Machine-learning estimates for possibly hypothetical materials (not calculations).

Formula, Space group, Case, Method, Remark, Result
SnSe monolayer/HfTe2 interface, -, -, ML-r2SCAN+rVV10 with HSE06 band edges, this method failed a lab check, Schottky barrier height for electrons 1.44 eV
CaSb2Te4, "R-3m, no. 166", carbon incorporated on the antimony sublattice (C_{Sb}), ML-HSE06 hybrid DFT, further charges may be stable, ε(1+/0) − Ev 0.04 eV
BaO5RuSn, "R-3m, no. 166", -, ML-r2SCAN meta-GGA, -, low-frequency dielectric constant 15.5
sulphur trioxide, "R3m, no. 160", -, ML-r2SCAN meta-GGA, -, bulk elastic modulus 10.5 GPa
AlGeNd, "I41md, no. 109", (112) facet, ML-r2SCAN meta-GGA, -, γ_surf 0.99 J/m^2
Ir2LiO4, "P21/m, no. 11", (10-2) facet, ML-r2SCAN meta-GGA, -, electron work function 4.80 eV
AgVO3·H2O, "Pnma, no. 62", "nitrogen incorporated on the oxygen sublattice (N_{O}), growth conditions most conducive to defect formation", ML-r2SCAN+rVV10 with HSE06 band edges, further charges may be stable, defect formation energy at mid-gap 3.55 eV
CuGa5Te8, "P-42m, no. 111", T = 300 K, ML-r2SCAN meta-GGA, -, lattice contribution to thermal conductivity in the isotopically pure limit 5.0 W/(m·K)
HgP2, "P43212, no. 96", vacancy on the phosphorus sublattice (V_{P}), ML-HSE06 hybrid DFT, further charges may be stable, ε(1+/0) − Ev 0.62 eV
"amorphous Ge–Sb–Te–S (16 at.% Ge, 8 at.% Sb, 7 at.% Te and 69 at.% S)", -, -, an ML model of a learned potential, -, density (d) 2.98 g/cm^3
GaSe4Te4Ti4, "P4/mmm, no. 123", (100) facet, ML-r2SCAN meta-GGA, -, r2SCAN-calculated adsorption energy E_ads for CO -0.73 eV
F-43m YPtSb(110) on C2/m Ga2O3(100), -, -, ML-r2SCAN+rVV10 with HSE06 band edges, -, VBO (YPtSb − Ga2O3) 4.14 eV
CaMgO20Si6Y4, "C2/c, no. 15", "neutral vacancy on the silicon sublattice (V_{Si}), at the Si-rich extreme", ML-r2SCAN meta-GGA, -, formation enthalpy 13.07 eV
MgMoO6Ti, "P3, no. 143", T = 300 K, ML-r2SCAN meta-GGA, -, lattice contribution to thermal conductivity in the isotopically pure limit 4.8 W/(m·K)
bilayer TaMoO4, -, -, ML-r2SCAN+rVV10, this method failed a lab check, work of separation 0.422 J/m^2
BrI4K4Rb, "I4/m, no. 87", -, ML-r2SCAN+rVV10, -, effective mass of electrons 0.36 m₀
Li4P2O8·4H2O, "P21/c, no. 14", (001) facet, ML-r2SCAN meta-GGA, -, γ_surf 0.41 J/m^2
zirconium trisulfide, "P21/m, no. 11", (101) facet, ML-r2SCAN+D4, -, ionization potential 6.10 eV
F3H4NZn, "P-4m2, no. 115", -, ML-r2SCAN+rVV10, -, effective mass of electrons 0.47 m₀
Ge8Ni3Rh, "Pm-3m, no. 221", (211) facet, ML-r2SCAN meta-GGA, -, electron work function 4.64 eV
strontium disilicide, "P-3m1, no. 164", (01-12) facet, ML-r2SCAN meta-GGA, -, γ_surf 0.68 J/m^2
MgGeN2, Pca21, -, ML-r2SCAN+rVV10, -, bulk elastic modulus 164 GPa
Mg3MoN4, "P21/m, no. 11", (100) facet, ML-r2SCAN meta-GGA, -, ionization potential 4.99 eV
MgIr2 on 6H-SiC(0001), -, -, ML-r2SCAN with HSE06 band edges, this method failed a lab check, Schottky barrier height for electrons 1.11 eV